Approximate values from a learned model for real and hypothetical materials (not calculations)

With ML-r²SCAN, we obtain for the (0001) surface of silver cobalt oxide (AgCoO2) (space group P63/mmc, no. 194) a surface energy per unit area of 1.49 J/m2.

With ML-r2SCAN+U, we obtain for the CdBeSi2O6 (010) surface (space group C2/c, no. 15) a surface energy per unit area of 0.98 J/m2.

With ML-r2SCAN+rVV10, we obtain for the (112) surface of SnNbF6 (space group C2/m) a surface energy per unit area of 0.19 J/m2.

With ML-r2SCAN+rVV10, we obtain for the (001) surface of Ca8As5Se (space group I-4) a surface energy per unit area of 0.82 J/m2.